Calculated results with some random noise added

Formula	Space group	Case	Method	Remark	Result
anatase TiO2	I41/amd	nearest-neighbour configuration of the Al_Ti substitutional defect and a single O vacancy	approximate HSE06	-	binding energy (positive if they attract) (between neutral defects) 3.18 eV
monoclinic ZrO2	-	N on O's site next to N on O's site	approximate HSE06	-	fixed-charge binding energy (q = +4) 3.29 eV
rhombohedral LaAlO3	-	interstitial S atom with charge -2	approximate r2SCAN	-	migration enthalpy (in all three dimensions) 1.97 eV
wurtzite ZnO	-	complex of a vacancy left by a missing Zn atom and the Zn vacancy at nearest-neighbour separation	approximate HSE06	v_Zn–v_Zn(-4) may not be converged	transition level above valence band (-3/-4) 2.24 eV
Y3Al5O12	Ia-3d	vacancy-mediated S diffusion, garnet, on O's site, paired with a vacancy of O, charge 0	approximate r2SCAN	At the highest saddle the closed shell isn't the lowest electronic state	kinetic barrier to long-range diffusion (along [1 -1 -1]) 3.31 eV
monoclinic HfO2	P21/c	complex of a Mg_Hf substitution and a copper atom at an interstitial site	approximate HSE06	-	binding energy for E_F pinned at the conduction band's bottom 0.47 eV
α-Al2O3	-	C substituting for O as a nearest neighbour of Ti on the Al sublattice	approximate HSE06	C_O–Ti_Al(-3) has rearranged away from the named sites	transition level above valence band (-2/-3) 7.29 eV
diamond cubic Si	Fd-3m	Al on Si's site next to Au on Si's site	approximate HSE06	-	fixed-charge binding energy for Al_Si(-1) + Au_Si(+1) + h⁺ → Al_Si–Au_Si(+1) 1.09 eV
quartz (SiO2)	P3221	1NN complex of the C-on-O substitution with a single P atom replacing Si	approximate HSE06	C_O–P_Si(-1) is lower with its parts further apart	equilibrium binding energy at the conduction band's bottom -0.64 eV
Cu	Fm-3m	W_Cu-V_Cu pair, fcc	approximate r2SCAN	-	energy barrier for diffusion (excluding formation) (in all three dimensions) 1.09 eV
ZrN	Fm-3m	Ag_Zr + V_Zr complex, rock-salt	approximate r2SCAN	-	activation energy for migration (in all three dimensions) 3.06 eV
4H-SiC	P63mc	Ga on Si's site next to interstitial H	approximate HSE06	-	binding energy evaluated at the conduction band's bottom -0.75 eV
diamond-cubic Ge	Fd-3m	As atom occupying a Ge site next to Sb on the Ge site	approximate HSE06	-	binding energy (positive if they attract) (Fermi level at the conduction band's bottom) 0.34 eV
Ni	Fm-3m	Mn_Ni–V_Ni complex, fcc	approximate r2SCAN	-	energy barrier for diffusion (excluding formation) (in all three dimensions) 1.15 eV